Machine-learning estimates, not calculations

compound & functional & remark & work of separation [J m-2] \\
\hline
tetragonal Ti3Ge(110)/cubic CoGa(110) & estimated r²SCAN+rVV10 & - & 3.3 \\
hexagonal AlTi4N3(0001)/rhombohedral Cr2O3(01-12) & estimated r²SCAN+rVV10 & this method failed a lab check: work of separation & 4.54 \\
Fd-3m La2Zr2O7(110) on F-43m ErNiSb(110) & estimated r²SCAN+rVV10 & - & 0.96 \\
cubic LuMg(111)/rhombohedral RbDyO2(0001) & estimated r²SCAN+rVV10 & this method failed a lab check: work of separation & 0.24 \\
cubic Ta(111)/cubic Fe(100) & estimated r²SCAN+rVV10 & - & 4.61 \\
cubic Co2MnSi(110)/hexagonal CuScO2(11-20) & estimated r²SCAN+rVV10 & this method failed a lab check: work of separation & 1.48 \\
tetragonal BaMoO4(001)/tetragonal Pb2ZrTiO6(100) [perovskite (110)] & estimated r²SCAN+rVV10 & - & 0.94 \\
Fd-3m NdPt2(111) on Fm-3m Pt(110) & estimated r²SCAN+rVV10 & - & 4.69 \\
tetragonal Ni3P(110)/hexagonal C(0001) & estimated r²SCAN+rVV10 & - & 0.4 \\
cubic NdZn(111)/cubic HoTl(111) & estimated r²SCAN+rVV10 & - & 2.51 \\
Pm-3m ScPd3(110) on P-6m2 LiPd(10-10) & estimated r²SCAN+rVV10 & - & 3.47 \\
cubic CoSi(100)/hexagonal Mg(10-10) & estimated r²SCAN+rVV10 & - & 2.21 \\
hexagonal Sr(10-11)/cubic SrCl2(110) & estimated r²SCAN+rVV10 & this method failed a lab check: work of separation & 0.43 \\
tetragonal Zr5Te4(100)/tetragonal Bi2O2Se(101) & estimated r²SCAN+rVV10 & this method failed a lab check: work of separation & 0.38 \\
cubic ZrRu(110)/tetragonal VNi3(101) & estimated r²SCAN+rVV10 & - & 4.54 \\
hexagonal HfB2(10-11)/orthorhombic Si2CN4(100) & estimated r²SCAN+rVV10 & this method failed a lab check: work of separation & 2.11 \\